ML-r2SCAN gives a dilute Bi solute in Mn in P4132 a heat of solution from its element of 0.86 eV.